Machine-learning estimates, not calculations

compound & space group & case & theory & migration barrier [eV] \\
\hline
As2GaIn & #115 & interstitial scandium diffusion, ordered zinc-blende, triply positive & estimated HSE & 1.27 \\
yttrium oxyfluoride (YOF) & #166 & interstitial tin diffusion, rhombohedral, net charge 0 & surrogate r²SCAN & 1.61 \\
gallium phosphide (GaP) & - & diffusion of gallium-site calcium via gallium vacancies, net charge -4 & surrogate r²SCAN & 2.24 \\
silicon carbide (SiC) & #216 & diffusion of carbon-site tungsten via carbon vacancies, 3C, singly negative & ML-predicted r²SCAN & 4.31 \\
zinc sulphide (ZnS) & #216 & interstitial tungsten diffusion, zinc-blende, singly positive & ML-predicted r²SCAN & 0.8 \\
cadmium telluride (CdTe) & - & diffusion of cadmium-site boron via cadmium vacancies, singly negative & ML-predicted HSE & 2.12 \\
magnesium oxide (MgO) & - & diffusion of oxygen-site phosphorus via oxygen vacancies, singly negative & surrogate r²SCAN & 4.94 \\
zinc telluride (ZnTe) & - & interstitial rhenium diffusion, singly positive & ML-HSE & 1.18 \\
hafnia (HfO2) & #29 & diffusion of hafnium-site arsenic via hafnium vacancies, polar orthorhombic, triply negative & surrogate HSE & 3.11 \\
aluminum arsenide (AlAs) & - & diffusion of aluminum-site carbon via aluminum vacancies, doubly negative & ML-estimated r²SCAN & 2.58 \\
gallium antimonide (GaSb) & - & diffusion of gallium-site hafnium via gallium vacancies, singly positive & surrogate r²SCAN & 1.89 \\
aluminum oxide (Al2O3) & #12 & interstitial niobium diffusion, θ-phase, net charge +5 & estimated r²SCAN & 2.15 \\
ZrO2 & P42/nmc & Mn migration by the interstitial mechanism, tetragonal, charge +3 & estimated r²SCAN & 1.93 \\
SnO2 & P42/mnm & Mo migration by the interstitial mechanism, rutile, charge +2 & surrogate r²SCAN & 1.19 \\
nickel (Ni) & - & diffusion of nickel-site tellurium via nickel vacancies & ML-estimated r²SCAN & 1.37 \\
BN & F-43m & Na migration by the vacancy mechanism, zinc-blende, on B's site, paired with a vacancy of B, charge -5 & surrogate r²SCAN & 3.27 \\